Surrogate-model predictions

When N on O's site next to interstitial Cr in monoclinic HfO2 (P21/c) is calculated with surrogate HSE06 hybrid DFT (remark: shallow levels aren't counted), the transition level above valence band (+5/+3) is 0.76 eV.
We ran surrogate HSE06 hybrid DFT on interstitial F next to interstitial vanadium (V, which isn't a vacancy) in diamond cubic Si (Fd-3m) and found that its binding energy (positive if they attract) (Fermi level at the valence band's top) is -0.01 eV.
When Al on Zr's site next to Si on Zr's site in monoclinic ZrO2 (P21/c) is calculated with ML-predicted HSE06 hybrid DFT (remark: shallow levels aren't counted), the transition level above valence band (0/-1) is 1.01 eV.
When Al on In's site next to Zn on In's site in zinc-blende InP (F-43m) is calculated with ML-HSE06 hybrid DFT, the binding energy (positive if they attract) (between neutral defects) is -0.03 eV.
When a complex of chlorine in an interstitial position and sodium in an interstitial position in α-aluminum oxide (R-3c) is calculated with ML-HSE06 hybrid DFT, the binding energy (positive if they attract) (Cl_i(+2) + Na_i(+1) → Cl_i–Na_i(+3)) is -0.38 eV.
We ran ML-HSE06 hybrid DFT on a complex of a carbon dopant on a silicon site and a rhenium dopant on a silicon site in β-silicon nitride and found that its binding energy (positive if they attract) (C_Si(0) + Re_Si(-1) → C_Si–Re_Si(-1)) is 1.41 eV.
When Ba on Mo's site next to Ni on Mo's site in 2H-MoS2 (P63/mmc) is calculated with surrogate HSE06 hybrid DFT, the binding energy (positive if they attract) (between neutral defects) is 1.13 eV.
We ran surrogate HSE06 hybrid DFT on Fe on Zn's site next to interstitial Co in InGaZnO4 (P2/m) (an ordered alloy) (remark: shallow levels aren't counted) and found that its transition level above valence band (+3/+2) is 1.31 eV.
We ran surrogate HSE06 hybrid DFT on a complex of a beryllium dopant on a titanium site and copper in an interstitial position in rutile titanium dioxide and found that its binding energy (positive if they attract) (Be_Ti(-2) + Cu_i(+1) → Be_Ti–Cu_i(-1)) is 0.67 eV.
We ran ML-predicted HSE06 hybrid DFT on K on Al's site next to Zr on La's site in rhombohedral LaAlO3 (R-3c) and found that its binding energy (positive if they attract) (Fermi level at the valence band's top) is 0.53 eV.
We ran surrogate r2SCAN meta-GGA on diffusion of interstitial palladium in orthorhombic yttrium fluoride (singly positive) and found that its migration barrier is 1.2 eV.
When a complex of a carbon dopant on a silicon site and an iron dopant on a silicon site in alpha-quartz silica is calculated with ML-predicted HSE06 hybrid DFT, the binding energy (positive if they attract) (between neutral defects) is 0.69 eV.
When Ba on Ga's site next to Na on Ga's site in beta-Ga2O3 (C2/m) is calculated with ML-estimated HSE06 hybrid DFT, the binding energy (positive if they attract) (between neutral defects) is 1.5 eV.
We ran ML-predicted r2SCAN meta-GGA on diffusion of interstitial boron in bixbyite yttria (triply positive) and found that its migration barrier is 2.06 eV.
We ran ML-estimated HSE06 hybrid DFT on a complex of a zinc dopant on a tin site and sodium in an interstitial position in rutile tin dioxide (P4_2/mnm) and found that its binding energy (positive if they attract) (Zn_Sn(0) + Na_i(+1) → Zn_Sn–Na_i(+1)) is 0.54 eV.
When vacancy-mediated ruthenium diffusion on the titanium sublattice in rock-salt titanium carbide is calculated with surrogate r2SCAN meta-GGA, the migration barrier is 4.46 eV.
When a complex of a chlorine dopant on a carbon site and sodium in an interstitial position in beta-silicon carbide is calculated with estimated HSE06 hybrid DFT (remark: shallow levels aren't counted), the transition level above valence band (+4/+3) is 0.74 eV.
When a complex of a fluorine dopant on an oxygen site and silicon on the hafnium site in hafnium silicate (HfSiO4) (I4_1/amd) is calculated with surrogate HSE06 hybrid DFT (remark: shallow levels aren't counted), the transition level above valence band (+1/0) is 4.67 eV.
When a complex of a silicon dopant on a lanthanum site and nickel in an interstitial position in hexagonal lanthana is calculated with surrogate HSE06 hybrid DFT (remark: shallow levels aren't counted), the transition level above valence band (+2/+1) is 2.73 eV.
We ran ML-estimated HSE06 hybrid DFT on a complex of a lanthanum dopant on a hafnium site and nitrogen in an interstitial position in ordered Hf0.5Zr0.5O2 (Pc) (atomically ordered alloy) (remark: shallow levels aren't counted) and found that its transition level below conduction band (+3/+2) is 4.9 eV.
We ran ML-predicted HSE06 hybrid DFT on a complex of a germanium dopant on a gallium site and a molybdenum dopant on a gallium site in gallium nitride (GaN) and found that its binding energy (positive if they attract) (Fermi level at the valence band's top) is -1.46 eV.
We ran estimated HSE06 hybrid DFT on a complex of an aluminum dopant on a boron site and an antimony dopant on a boron site in c-boron nitride and found that its binding energy (positive if they attract) (Al_B(0) + Sb_B(0) → Al_B–Sb_B(0)) is 0.23 eV.
When a complex of a substitutional zinc impurity and chlorine in an interstitial position in germanium (Ge) is calculated with ML-estimated HSE06 hybrid DFT, the binding energy (positive if they attract) (Fermi level at the valence band's top) is 1.03 eV.
When a complex of an arsenic dopant on a silicon site and a nickel dopant on a germanium site in zinc-blende Si0.5Ge0.5 (atomically ordered alloy) is calculated with estimated HSE06 hybrid DFT, the binding energy (positive if they attract) (As_Si(+1) + Ni_Ge(0) → As_Si–Ni_Ge(+1)) is 0.44 eV.
We ran estimated HSE06 hybrid DFT on a complex of an arsenic dopant on a titanium site and a carbon dopant on an oxygen site in tetragonal STO (I4/mcm) (remark: shallow levels aren't counted) and found that its transition level above valence band (+3/+1) is 2.62 eV.
When a complex of a boron dopant on a cadmium site and a tungsten dopant on a cadmium site in cadmium telluride (CdTe) is calculated with ML-HSE06 hybrid DFT, the binding energy (positive if they attract) (B_Cd(+1) + W_Cd(0) → B_Cd–W_Cd(+1)) is 0.14 eV.
When a complex of a carbon dopant on a selenium site and oxygen in an interstitial position in zinc selenide (ZnSe) is calculated with estimated HSE06 hybrid DFT, the binding energy (positive if they attract) (Fermi level at mid-gap) is 0.77 eV.
When a complex of a silver dopant on a silicon site and nitrogen on the oxygen site in sinoite (disilicon dinitride oxide) is calculated with ML-HSE06 hybrid DFT (remark: shallow levels aren't counted), the transition level below conduction band (+2/+1) is 5.98 eV.
We ran estimated HSE06 hybrid DFT on diffusion of interstitial lithium in bulk 2H-tungsten disulfide (singly positive) and found that its migration barrier is 0.56 eV.